Output of a DFT surrogate for possibly hypothetical materials (not simulated directly)

amorphous Sn69Mo31 oxide was studied in ML-r²SCAN+rVV10 (remark: a learned potential made the glass), where its E-modulus equals 93 GPa.

amorphous B0.65Ca0.31La0.04OxNy (N/(N+O) = 0.35) was studied in ML-r²SCAN+rVV10 (remark: a learned potential made the glass), where its E-modulus equals 67 GPa.

Within ML-r²SCAN+rVV10, amorphous Si0.79Ba0.21OxNy (N/(N+O) = 0.55) (remark: a learned potential made the glass) is found to have an E-modulus of 106 GPa.

amorphous Nb83H17 at 2.413 g/cm³ was studied in ML-r²SCAN+rVV10 (remark: a learned potential made the glass), where its E-modulus equals 136 GPa.

Within ML-r²SCAN+rVV10, amorphous Nb0.79Ti0.13Hf0.04Ta0.04O2.415 (remark: a learned potential made the glass) is found to have an E-modulus of 74 GPa.

Within ML-r²SCAN+rVV10, amorphous Hf50Y50 oxide (remark: a learned potential made the glass) is found to have an E-modulus of 130 GPa.

amorphous Hf0.42Sr0.31Al0.27O1.555 was studied in ML-r²SCAN+rVV10 (remark: a learned potential made the glass), where its E-modulus equals 99 GPa.

Within ML-r²SCAN+rVV10, amorphous H16N4Zn80 (1.426 g/cm3) (remark: a learned potential made the glass) is found to have an E-modulus of 46.8 GPa.

Within ML-r²SCAN+rVV10, amorphous C64N15Zr21 (2.727 g/cm3) (remark: a learned potential made the glass) is found to have an E-modulus of 287 GPa.

amorphous Zr0.85Hf0.15O2 was studied in ML-r²SCAN+rVV10 (remark: a learned potential made the glass), where its E-modulus equals 142 GPa.

amorphous W0.42Mg0.36Al0.17Ca0.05OxNy (N/(N+O) = 0.18) was studied in ML-r²SCAN+rVV10 (remark: a learned potential made the glass), where its E-modulus equals 88 GPa.

amorphous Nb83Ti17 oxide was studied in ML-r²SCAN+rVV10 (remark: a learned potential made the glass), where its E-modulus equals 72 GPa.

amorphous Si0.84Zr0.13Al0.03OxNy (N/(N+O) = 0.69) was studied in ML-r²SCAN+rVV10 (remark: a learned potential made the glass), where its E-modulus equals 187 GPa.

Within ML-r²SCAN+rVV10, amorphous Al0.65Hf0.18Zr0.14Si0.03OxNy (N/(N+O) = 0.22) (remark: a learned potential made the glass) is found to have an E-modulus of 161 GPa.

Within ML-r²SCAN+rVV10, amorphous B39H44C17 at 2.160 g/cm³ (remark: a learned potential made the glass) is found to have an E-modulus of 263 GPa.

amorphous Y0.6Ta0.4OxNy (N/(N+O) = 0.83) was studied in ML-r²SCAN+rVV10 (remark: a learned potential made the glass), where its E-modulus equals 124 GPa.

Within ML-r²SCAN+rVV10, amorphous Si0.75Al0.25OxNy (N/(N+O) = 0.39) (remark: a learned potential made the glass) is found to have an E-modulus of 151 GPa.

amorphous Ni62Hf19Si19 was studied in ML-r²SCAN (remark: a learned potential made the glass; the modulus is about 15% above a fully relaxed glass's), where its E-modulus equals 136 GPa.

Cu81Si19 glass was studied in ML-r²SCAN (remark: a learned potential made the glass; the modulus is about 15% above a fully relaxed glass's), where its E-modulus equals 101 GPa.

amorphous Al0.56Si0.2Mg0.17B0.07O1.515 was studied in ML-r²SCAN+rVV10 (remark: a learned potential made the glass), where its E-modulus equals 116 GPa.

amorphous Bi0.43Si0.31Ba0.26O1.525 was studied in ML-r²SCAN+rVV10 (remark: a learned potential made the glass), where its E-modulus equals 44.0 GPa.

amorphous B89Al5C3Fe3 was studied in ML-r²SCAN (remark: a learned potential made the glass; the modulus is about 15% above a fully relaxed glass's), where its E-modulus equals 235 GPa.

amorphous Si53C23H19B5 at 1.902 g/cm³ was studied in ML-r²SCAN+rVV10 (remark: a learned potential made the glass), where its E-modulus equals 82 GPa.

Within ML-r²SCAN+rVV10, amorphous Ti0.91Sr0.09O1.91 (remark: a learned potential made the glass) is found to have an E-modulus of 114 GPa.

Hf7Mn82Zr11 glass was studied in ML-r²SCAN (remark: a learned potential made the glass; the modulus is about 15% above a fully relaxed glass's), where its E-modulus equals 92 GPa.

Within ML-r²SCAN+rVV10, amorphous Si0.73B0.27OxNy (N/(N+O) = 0.17) (remark: a learned potential made the glass) is found to have an E-modulus of 72 GPa.

amorphous Sc0.52Li0.48O1.02 was studied in ML-r²SCAN+rVV10 (remark: a learned potential made the glass), where its E-modulus equals 106 GPa.

amorphous Al0.53Si0.29Zr0.18O1.735 was studied in ML-r²SCAN+rVV10 (remark: a learned potential made the glass), where its E-modulus equals 115 GPa.

Zn0.8Ni0.2 glass was studied in ML-r²SCAN (remark: a learned potential made the glass; the modulus is about 15% above a fully relaxed glass's), where its E-modulus equals 83 GPa.

Within ML-r²SCAN+rVV10, amorphous Hf42Zn29Sb15Ga14 oxide (remark: a learned potential made the glass) is found to have an E-modulus of 121 GPa.

amorphous Ta43Ni33B15Zr9 was studied in ML-r²SCAN (remark: a learned potential made the glass; the modulus is about 15% above a fully relaxed glass's), where its E-modulus equals 153 GPa.

Within ML-r²SCAN+rVV10, amorphous Si0.5Ca0.31Al0.19O1.595 (remark: a learned potential made the glass) is found to have an E-modulus of 75 GPa.